Compound & Space group & Case & Method & Remark & Defect formation energy at mid-gap [eV] \\
\hline
Sr2GaNbO6 & I4/m & N on O's site, in the growth that favours it most & ML-r2SCAN with HSE06 band edges & further charges may be stable & 1.68 \\
Mg$_2$ZrS$_4$ & P4$_1$22 & vanadium replacing Zr, under the most favorable growth conditions for the defect & ML-r2SCAN+rVV10 with HSE06 band edges & further charges may be stable & 0.83 \\
Y$_2$MgSe$_4$ spinel & - & Mg on the Y site, under the most favorable growth conditions for the defect & ML-r2SCAN+rVV10 with HSE06 band edges & further charges may be stable & 0.63 \\
As$_2$Te$_2$S & C2/m & O replacing Te, under the most favorable growth conditions for the defect & ML-r2SCAN+rVV10 with HSE06 band edges & further charges may be stable & 0.95 \\